Estimates, from a fitted model

# ML-estimated Young's modulus [GPa]; ML-estimated formation enthalpy [eV atom⁻¹]; ML-estimated shear modulus [GPa]
Mn2.65Nb0.35 200 -0.09 79
ZnGe2O5 (space group Cmcm) 190 -1.93 70
Ta2.4Ti5.6O0.02 73 -0.03 28
ruthenium dinitride 508 0.26 210
YMg2Cu3O7 170 -2.07 65
TiRhNi 210 -0.58 77
Ca0.63Eu0.37B6 250 -0.46 110
InZnH6N2 31 -0.14 12
W2C0.5Si0.5 350 -0.08 140
Ti3Zr2Br3N2 100 -1.56 41
NdTe6 37 -0.59 15
Nd3LiSn 58 -0.46 23
EuTi2 54 0.02 22
Ti0.91Mg0.09 120 0.00 46
SrNi0.9Pd0.1As 90 -0.87 33
V3Cu 200 0.00 76
Ni126Fe13 220 -0.06 90
Hf0.85Nb0.15C0.97 (space group Fm-3m) 460 -1.05 200
Fe2Ag8W3O16 59 -1.30 22
Ta0.24V0.76C 470 -0.60 210
Co5Si3 260 -0.45 100
Ba0.42Ni4Sb8.72Sn3.28 110 -0.27 43
Al2.9285Fe0.0132Co0.0088Ni2.0495 230 -0.59 90
Ta4AlSi3 (space group P63/mmc) 290 -0.54 110
Cu2Pt 170 -0.12 63
Ni2Mn0.5Cr0.5Si (space group Fm-3m) 150 -0.42 58
LaAl0.6Fe0.4O3 240 -3.34 90
GaWC 290 -0.06 120
Ta1.33Mn1.67 260 -0.16 110
CdBi 36 0.01 13
Sm2SrFe2O7 190 -2.90 74
In0.75Al0.25 24 -0.01 9